Please note that all values here are machine-learned estimates of the indicated method's results, not actual calculations or measurements. Some random noise has been added.

[estimated r2SCAN] The dopant segregation energy for N on a host lattice site where Cd (hcp) meets Si(110) (remark: an idealized interface) is -2.35 eV.
Estimated r2SCAN segregation energy (negative when the best interface site is more stable than a site inside the semiconductor) for the H_i defect at an interface site in the Hf5Ge3 (Mn5Si3 type)/Si(001) stack (remark: an idealized interface): -1.1 eV.
Question: For the first-neighbour pair formed by an interstitial Hf atom and the Fe-on-Si substitution in Si, what is the neutral complex binding energy in estimated HSE06? Answer: 2.2 eV.
With exchange and correlation described by estimated r2SCAN, the bulk-to-interface transfer energy (dopant energy at the best interface site minus that in the semiconductor) for interstitial Cu at the interface between WC and Si(001) (remark: an idealized interface) is -0.7 eV.
In this work, the interface segregation energy (lowest-energy interface site minus semiconductor bulk site) for an extra Cl atom between lattice sites at the interface of Si(111) with an overlayer of Al (fcc) (remark: an idealized interface) at the estimated r2SCAN level is -3.5 eV.
Estimated r2SCAN predicts the relaxed interfacial work of separation for Ir(111) bonded to B-type pentoxide-type Nb2O5(110) with 8.2e14 atoms/cm² of H in between (remark: not checked against measurements) to be about 0.61 J/m2.
Turning to Mn on a host lattice site with the Sn-on-C substitution as its nearest neighbour in C (Fd-3m), the estimated HSE06 binding energy (separated minus paired, all defects neutral) amounts to 2.44 eV.
Applied to an interface holding C impurities at 6.5e14 cm⁻² between Ru(0001) and SrO(001) (rock salt structure) (remark: this method failed a lab check: a work of adhesion's change between two substrates), estimated r2SCAN+rVV10 gives the relaxed adhesion energy (work per area to split the interface, minimized over which surface keeps the impurity) as about 1.6 J/m2.
Here the interfacial dopant segregation energy for Sb substituting for Si at the interface that Si(111) forms with TiNi2Ga (relaxed from COD 1522461) (remark: an idealized interface) is given by estimated r2SCAN as -0.1 eV.
Checked the estimated r2SCAN segregation energy (best interface site versus semiconductor bulk, negative values favour pile-up) for an extra Au atom between lattice sites at the Zr2Ag/Si(001) interface (remark: an idealized interface) and got -3.69 eV.
With the estimated HSE06 functional, the complex binding energy (sum of the two neutral formation energies minus that of the neutral pair) for the nearest-neighbour pair of As at a site normally held by Si and an extra Na atom between lattice sites in SiGe (F-43m) works out to 0.5 eV.
Property: energy of segregation (dopant at the optimal interface site minus dopant in the semiconductor); system: the ZrMo2/SiGe(001) heterointerface hosting an extra vanadium atom between lattice sites (remark: an idealized interface); estimated r2SCAN value: -1.9 eV.
Within the estimated HSE06 approximation, the defect-pair binding energy (all species neutral, positive for attraction) for one Ru atom in place of a host Ge atom in the first coordination shell of a single S interstitial in SiGe takes the value 1.6 eV.
